Task: estimate the ML-HSE06 with spin–orbit coupling result for the Zn0.125Mg0.875S0.875Te0.125/ZnS1−xSex (x = 0.6875) interface, coherently strained to (110)-oriented Ge (remark: this method failed a lab check).
Answer: valence band step from the second layer to the first layer -0.48 eV

Q: What does ML-HSE06 with spin–orbit coupling give for the In0.125Al0.125Ga0.75As/InP interface, coherently strained to (001)-oriented InP (remark: this method failed a lab check)?
A: The valence band step from the second layer to the first layer is 0.51 eV.

Q: What does ML-HSE06 with spin–orbit coupling give for the Ge/InP interface, coherently strained to (001)-oriented GaAs (remark: this method failed a lab check)?
A: The valence band step from the second layer to the first layer is 0.80 eV.

Task: estimate the ML-HSE06 with spin–orbit coupling result for the InxAl1−xSb (x = 0.8125)/InSb interface, coherently strained to (001)-oriented InP0.4375Sb0.5625 (remark: this method failed a lab check).
Answer: valence band step from the second layer to the first layer -0.13 eV

Task: estimate the ML-HSE06 with spin–orbit coupling result for the InxGa1−xAs (x = 0.75)/In0.1875Al0.3125Ga0.5As interface, coherently strained to (001)-oriented GaAs (remark: this method failed a lab check).
Answer: valence band step from the second layer to the first layer 0.35 eV

Q: What does ML-HSE06 with spin–orbit coupling give for the InxAl1−xAs (x = 0.6875)/InxAl1−xAs (x = 0.5625) interface, coherently strained to (110)-oriented InP (remark: this method failed a lab check)?
A: The valence band step from the second layer to the first layer is 0.13 eV.

Task: estimate the ML-HSE06 with spin–orbit coupling result for the Zn0.375Cd0.3125Mg0.3125Se/In0.75Al0.25As0.625P0.375 interface, coherently strained to (001)-oriented InP (remark: this method failed a lab check).
Answer: valence band step from the second layer to the first layer -0.86 eV

Q: What does ML-HSE06 with spin–orbit coupling give for the InAs1−xPx (x = 0.625)/AlP interface, coherently strained to (001)-oriented InAs (remark: this method failed a lab check)?
A: The valence band step from the second layer to the first layer is 0.19 eV.

Task: estimate the ML-HSE06 with spin–orbit coupling result for the InxGa1−xAs (x = 0.5625)/In0.6875Ga0.3125As0.375Sb0.625 interface, coherently strained to (001)-oriented InP (remark: this method failed a lab check).
Answer: valence band step from the second layer to the first layer -0.75 eV

Task: estimate the ML-HSE06 with spin–orbit coupling result for the InxGa1−xAs (x = 0.4375)/In0.125Al0.875As0.6875Sb0.3125 interface, coherently strained to (001)-oriented InP (remark: this method failed a lab check).
Answer: valence band step from the second layer to the first layer 0.11 eV

Q: What does ML-HSE06 with spin–orbit coupling give for the In0.5Al0.5As0.9375Sb0.0625/Al0.25Ga0.75As0.5625P0.4375 interface, coherently strained to (001)-oriented GaAs (remark: this method failed a lab check)?
A: The valence band step from the second layer to the first layer is 0.30 eV.

Task: estimate the ML-HSE06 with spin–orbit coupling result for the AlAs1−xSbx (x = 0.875)/Zn0.875Mg0.125S0.3125Te0.6875 interface, coherently strained to (110)-oriented Hg0.3125Mg0.6875Se (remark: this method failed a lab check).
Answer: valence band step from the second layer to the first layer 0.74 eV

Task: estimate the ML-HSE06 with spin–orbit coupling result for the InAs1−xPx (x = 0.5625)/InP interface, coherently strained to (001)-oriented GaAs (remark: this method failed a lab check).
Answer: valence band step from the second layer to the first layer 0.32 eV

Q: What does ML-HSE06 with spin–orbit coupling give for the In0.875Ga0.125As0.875P0.125/AlP interface, coherently strained to (001)-oriented GaAs (remark: this method failed a lab check)?
A: The valence band step from the second layer to the first layer is 1.11 eV.

Q: What does ML-HSE06 with spin–orbit coupling give for the In0.125Ga0.875As0.125Sb0.875/GaAs1−xSbx (x = 0.5625) interface, coherently strained to (001)-oriented GaSb (remark: this method failed a lab check)?
A: The valence band step from the second layer to the first layer is 0.05 eV.

Task: estimate the ML-HSE06 with spin–orbit coupling result for the Si1−xGex (x = 0.65625)/HgxZn1−xS (x = 0.5) interface, coherently strained to (001)-oriented GaAs (remark: this method failed a lab check).
Answer: valence band step from the second layer to the first layer 1.22 eV

Task: estimate the ML-HSE06 with spin–orbit coupling result for the ZnS1−xTex (x = 0.4375)/Al0.125Ga0.875As0.5P0.5 interface, coherently strained to (001)-oriented GaP (remark: this method failed a lab check).
Answer: valence band step from the second layer to the first layer -0.07 eV

Q: What does ML-HSE06 with spin–orbit coupling give for the InxGa1−xSb (x = 0.5)/AlSb interface, coherently strained to (001)-oriented GaAs (remark: this method failed a lab check)?
A: The valence band step from the second layer to the first layer is 0.64 eV.

Q: What does ML-HSE06 with spin–orbit coupling give for AlAs0.3125Sb0.6875/In0.25Al0.75As0.5625Sb0.4375 on AlAs0.4375Sb0.5625(001) (remark: this method failed a lab check)?
A: The valence band step from the second layer to the first layer is 0.07 eV.

Q: What does ML-HSE06 with spin–orbit coupling give for the InxGa1−xSb (x = 0.1875)/In0.25Al0.125Ga0.625N interface, coherently strained to (0001)-oriented GaN (remark: this method failed a lab check)?
A: The valence band step from the second layer to the first layer is 1.81 eV.

Q: What does ML-HSE06 with spin–orbit coupling give for the CdS1−xSex (x = 0.8125)/AlxGa1−xSb (x = 0.25) interface, coherently strained to (001)-oriented InP (remark: this method failed a lab check)?
A: The valence band step from the second layer to the first layer is -1.59 eV.

Q: What does ML-HSE06 with spin–orbit coupling give for the AlAs1−xSbx (x = 0.0625)/GaAs1−xPx (x = 0.3125) interface, coherently strained to (001)-oriented ZnSe (remark: this method failed a lab check)?
A: The valence band step from the second layer to the first layer is -0.31 eV.

Q: What does ML-HSE06 with spin–orbit coupling give for In0.1875Ga0.8125Sb/In0.4375Al0.5625P0.4375Sb0.5625 on InAs(001) (remark: this method failed a lab check)?
A: The valence band step from the second layer to the first layer is 0.63 eV.

Task: estimate the ML-HSE06 with spin–orbit coupling result for the AlxGa1−xAs (x = 0.75)/Si1−xGex (x = 0.90625) interface, coherently strained to (001)-oriented Si0.5Ge0.5 (remark: this method failed a lab check).
Answer: valence band step from the second layer to the first layer -0.97 eV

Task: estimate the ML-HSE06 with spin–orbit coupling result for the AlP/InxGa1−xP (x = 0.125) interface, coherently strained to (001)-oriented GaAs (remark: this method failed a lab check).
Answer: valence band step from the second layer to the first layer -0.57 eV

Q: What does ML-HSE06 with spin–orbit coupling give for the GaAs1−xSbx (x = 0.9375)/InxAl1−xAs (x = 0.875) interface, coherently strained to (001)-oriented GaAs0.875Sb0.125 (remark: this method failed a lab check)?
A: The valence band step from the second layer to the first layer is 0.83 eV.

Task: estimate the ML-HSE06 with spin–orbit coupling result for the Si1−xGex (x = 0.90625)/ZnS interface, coherently strained to (001)-oriented Ge (remark: this method failed a lab check).
Answer: valence band step from the second layer to the first layer 1.79 eV

Q: What does ML-HSE06 with spin–orbit coupling give for the GaAs/ZnS0.1875Se0.75Te0.0625 interface, coherently strained to (001)-oriented Ge (remark: this method failed a lab check)?
A: The valence band step from the second layer to the first layer is 0.80 eV.

Task: estimate the ML-HSE06 with spin–orbit coupling result for In0.25Ga0.75As0.0625Sb0.9375/Al0.875Ga0.125Sb on InP(001) (remark: this method failed a lab check).
Answer: valence band step from the second layer to the first layer 0.45 eV

Q: What does ML-HSE06 with spin–orbit coupling give for the GaAs/Hg0.3125Zn0.6875S0.875Se0.125 interface, coherently strained to (110)-oriented Ge (remark: this method failed a lab check)?
A: The valence band step from the second layer to the first layer is 1.04 eV.

Q: What does ML-HSE06 with spin–orbit coupling give for the InAs/HgxCd1−xS (x = 0.0625) interface, coherently strained to (001)-oriented Zn0.625Cd0.375Se (remark: this method failed a lab check)?
A: The valence band step from the second layer to the first layer is 1.48 eV.

Task: estimate the ML-HSE06 with spin–orbit coupling result for the GaP/In0.125Al0.6875Ga0.1875P interface, coherently strained to (001)-oriented Al0.3125Ga0.6875As (remark: this method failed a lab check).
Answer: valence band step from the second layer to the first layer 0.45 eV